Surrogate-model predictions for possibly hypothetical materials (not calculations)

Calculations on K2TlPuO6 (space group No. 15) with ML-r²SCAN yield an energy separation between the two highest valence bands of 0.018 eV.

With ML-r²SCAN, we obtain for Nb2Ag4Se6O29 (space group C2/c) an energy separation between the two highest valence bands of 0.000 eV.

Calculations on C13H11ClLiN3 (space group Cmc21) with ML-r2SCAN+rVV10 yield an energy separation between the two highest valence bands of 0.001 eV.

With ML-r2SCAN+rVV10, we obtain for C23H29O4Zn (space group No. 33) an energy separation between the two highest valence bands of 0.004 eV.

Calculations on AsSCl (space group No. 14) with ML-r2SCAN+rVV10 yield an energy separation between the two highest valence bands of 0.106 eV.

Calculations on Sc2SeO2 (space group No. 164) with ML-r2SCAN+rVV10 yield an energy separation between the two highest valence bands of 0.007 eV.

Calculations on CsHI (space group No. 12) with ML-r2SCAN+rVV10 yield an energy separation between the two highest valence bands of 0.023 eV.

Calculations on C13H18P2O7 (space group No. 43) with ML-r2SCAN+rVV10 yield an energy separation between the two highest valence bands of 0.002 eV.